Estimates, from a fitted model

For each compound: ML-estimated c lattice parameter [ångströms]; ML-estimated bulk modulus [gigapascals]; ML-estimated thermal conductivity [W/m·K]; ML-estimated Debye temperature [K]; ML-estimated atomic volume [Å³]
Rb0.4Cs0.6DyO2 (R-3m) 21.4 86 1.9 315 17.94
Nd0.25La0.75H3Si3S6 (R3m) 12.9 22.8 1.5 250 21.2
ZnTi6Rb5Se27 (P31c) 9.3 21.9 0.62 184 27.5
Mn0.52Sb0.48O2 (P4_2/mnm) 5.1 177 11 553 10.89
Zn2In (P6_3/mmc) 5.8 62 80 214 18.26
Ba4LaVO (I4mm) 13.0 20.1 0.56 127 39.6
SrFBr0.22I0.78 (P4/nmm) 9.2 32.5 1.3 199 25.2
NbPr2C2 (P4_2/mnm) 8.5 115 9 335 18.08
FeYbCaBaO5 (P4mm) 9.4 108 3.4 388 13.87
Ag2SiF6 (P42/mnm) 7.8 44.8 1.0 216 13.30
RbTe2Br5 (I4/mcm) 12.0 13.3 0.53 120 34.9
MnCaAs2 (P4/nmm) 10.5 56 6.0 279 21.4
Ti2N0.94P0.06 (P42/mnm) 3.62 202 29 630 12.44
Ir0.2Sn0.8O2 (P4_2/mnm) 5.8 215 26 494 11.63
SrSn2C6N6 (P-3) 9.3 16.1 2.0 213 18.49
Ni9Cs10H25 (P6_3/mcm) 6.5 17.8 4.3 178 17.35
MoFeCa3O7 (I4/mmm) 11.3 120 2.1 461 12.31
CdInGaSe4 (P3m1) 10.4 38.0 1.6 202 26.9
Nb7SrS9 (P4/mmm) 9.7 108 2.8 346 18.87
FeYN2 (R-3m) 12.3 159 14 470 12.75
Pr0.08Lu0.92AsO4 (I4_1/amd) 6.8 147 8 423 12.83
Pr2TeI2 (R-3m) 26.3 23.8 7.3 138 36.5
Ti2.15Ir5.85B2 (P4/mbm) 4.04 290 13 357 12.94
B4Cr4Pr (I4/m) 5.1 184 9 616 11.04